Crystal & Space group & Functional & Result \\
\hline
NiRh$_{2}$Pt$_{9}$ & No. 123 & ML-r2SCAN, quasi-harmonic to first order & r²SCAN orientation-averaged coefficient of linear thermal expansion at 300 K 10 10⁻⁶/K \\
RuGe & Pm-3m & ML-r²SCAN & mean linear CTE at 300 K 11 10⁻⁶/K \\
CaRh2Ga2 & P4/nmm & ML-r²SCAN & mean linear CTE at 300 K 11 10⁻⁶/K \\
ordered Mg$_{0.5}$Cd$_{0.5}$Te & No. 2 & ML-r2SCAN+rVV10 & mean linear CTE at 300 K 6 10⁻⁶/K \\
TiVZnB$_{6}$ & No. 139 & ML-r2SCAN, quasi-harmonic to first order & r²SCAN orientation-averaged coefficient of linear thermal expansion at 300 K 7 10⁻⁶/K \\
Pr4CoCu & Pmc21 & ML-r2SCAN, quasi-harmonic to first order & r²SCAN orientation-averaged coefficient of linear thermal expansion at 300 K 11 10⁻⁶/K \\
Au$_{2}$Ru$_{5}$SiB$_{2}$ & No. 127 & ML-r2SCAN, quasi-harmonic to first order & r²SCAN orientation-averaged coefficient of linear thermal expansion at 300 K 9 10⁻⁶/K \\
TaMoMn4 & F-43m & ML-r²SCAN & mean linear CTE at 300 K 9 10⁻⁶/K \\